Estimates, from a fitted model

For each compound: ML-estimated thermal conductivity [W m⁻¹ K⁻¹]; ML-estimated enthalpy of formation [eV/atom]; ML-estimated highest phonon frequency [cm⁻¹]; ML-estimated characteristic Debye temperature [kelvin]
V$_{0.2856}$Nb$_{0.6664}$B$_{2}$ | 69 -0.73 876 891
In$_{2}$Lu$_{4}$MgBa$_{2}$Te$_{12}$ | 0.62 -1.30 208 171
Fe6Sn4S13 | 1.91 -0.52 362 280
Yb1.23Sc0.77Si2O7 | 4.31 -3.51 1072 541
Mn$_{2}$O | 9.9 -1.16 476 441
Al2Bi4O9 | 1.85 -1.96 829 317
HfS$_{5}$ | 5.1 -0.91 516 201
PdSiO$_{4}$ | 16.5 -1.67 955 439
Ga2Os | 7.7 -0.25 286 408
HfSbRh | 9.6 -1.03 203 297
In$_{0.3}$Sn$_{0.7}$Te | 1.19 -0.33 61.1 187
K₀.₉₉TbAg₀.₀₁Se₂ | 2.32 -1.98 183 233
magnesium germanium phosphide [#122] | 21.3 -0.41 404 397
Ca2NCl [R-3m] | 4.78 -1.81 435 439
CoBS$_{3}$ | 5.3 -0.53 844 368
ZnGa₂GeS₆ | 2.12 -0.86 430 307
Hg$_{2}$BaS$_{3}$ | 0.51 -0.99 317 180
Al$_{2}$CaTe$_{4}$ | 1.14 -0.95 354 196
Si4Mo | 22.9 -0.31 442 714
CuCr$_{0.98}$Sn$_{1.02}$S$_{4}$ [#227] | 1.31 -0.65 379 306
SmAgS2 | 0.94 -1.53 279 242
Eu$_{0.9}$Ba$_{0.1}$O | 1.87 -3.13 279 333
Sr$_{2}$Ni$_{3}$Se$_{2}$O$_{2}$ | 4.54 -1.50 504 250
KH$_{2}$TeVO$_{3}$ | 1.22 -1.55 2305 233